formula  space group  theory  remark  result
Hf₄Ga₆CoAu  Ima2  ML-r2SCAN meta-GGA  -  estimated band gap 0.00 eV
TaPd₂Cu₃  P2₁/m  ML-r2SCAN meta-GGA  -  intraband plasma frequency 3.39 eV
a-TiSbTe (atomic ratio Ti:Sb:Te = 31:31:38)  -  ML-r2SCAN meta-GGA  a learned potential made the glass  static relative permittivity ε_r 28.5
R32 Ni3Se2(10-11) on Fd-3m La2Zr2O7(110)  -  ML-r2SCAN+rVV10 with HSE06 band edges  this method failed a lab check  Schottky barrier height for electrons 2.49 eV
Mg₂Er contact to Ge(111)  -  ML-r2SCAN with HSE06 band edges  this method failed a lab check; 4f levels left out  Schottky barrier height for electrons 0.40 eV
Sr-ended SrZrO₃(101) (orthorhombic perovskite type)–Al(001) interface  -  ML-r2SCAN+rVV10 with HSE06 band edges  -  Schottky barrier height for electrons 0.88 eV
RbCrO2  R-3m  ML-r2SCAN meta-GGA  -  conduction-band effective mass 1.52 m0
Na(O₂)F  C222₁  ML-r2SCAN and HSE06  -  optical dielectric constant 2.10
Y₈As₇  Fm3̄m  ML-r2SCAN meta-GGA  -  intrinsic resistivity at 300 K 38.8 μΩ cm
SrBe₆ON₄  C2/c  ML-HSE06 hybrid DFT  -  estimated band gap 4.48 eV
amorphous La81Zr11Hf8 oxide  -  ML-r2SCAN+rVV10  a learned potential made the glass  mass per unit volume 6.40 g cm⁻³
interface between crystalline RuW and ZrO₂, interfacial oxygen 4.5 nm⁻²  -  ML-r2SCAN meta-GGA  a learned potential made the glass  work of separation W_sep without relaxation 3.00 J/m²